## V$_2$SrRaBa$_2$O$_9$ in C2, #5
an ML model of an optimally tuned hybrid with spin-orbit coupling results
estimated bandgap energy: 6.13 eV

## Ga$_2$Mg$_3$P$_4$ in C2/c, #15
an ML model of an optimally tuned hybrid with spin-orbit coupling results
estimated bandgap energy: 1.77 eV

## Ba3ZrO5 in P4/nmm
ML-HSE06 results
estimated bandgap energy: 4.05 eV

## ScSr$_4$O in Pmn2$_1$, #31
ML-HSE06 results
estimated bandgap energy: 0.00 eV

## Pt$_3$Ir$_2$P$_{10}$ in Pc, #7
ML-HSE06 results
estimated bandgap energy: 1.18 eV

## GaInZn$_2$O$_5$ in C2/m, #12
ML-GW (G₀W₀@r²SCAN) results
estimated bandgap energy: 3.45 eV

## W$_3$In$_2$Li$_2$TeO$_{16}$ in P2, #3
ML-HSE06 results
estimated bandgap energy: 4.40 eV

## PdSiRuO6 in P21/c
ML-HSE06 results
estimated bandgap energy: 1.28 eV

## sodium tetrahydroxyzincate in P2$_1$/c, #14
ML-HSE06 results
estimated bandgap energy: 5.16 eV

## VNb$_2$S$_{10}$ in P2$_1$2$_1$2, #18
ML-HSE06 results
estimated bandgap energy: 1.62 eV

## Al$_2$Mg$_2$O$_5$ in Amm2, #38
ML-GW (G₀W₀@r²SCAN) results
estimated bandgap energy: 7.11 eV

## TaZnO$_3$F in P-1, #2
ML-HSE06 results
estimated bandgap energy: 6.14 eV

## EuCdTeBr$_2$ in Cmcm, #63
ML-HSE06 results
estimated bandgap energy: 1.75 eV

## Cs$_3$BP$_2$ in C2/c, #15
ML-HSE06 results
estimated bandgap energy: 2.41 eV

## K3LiPu2S6 in C2/m
ML-HSE06 results
estimated bandgap energy: 1.75 eV

## Ce2ZrSb4Se5S6 in P21
ML-DD-RSH-CAM with spin-orbit coupling results
estimated bandgap energy: 1.78 eV